Surrogate-model predictions

Crystal & Symmetry & Case & Functional & Migration barrier [eV] \\
\hline
3C-SiC & F$\bar{4}$3m & Si-vacancy-assisted migration of Si-site F, 1- charge state & ML-estimated DFT (r2SCAN) & 5.2 \\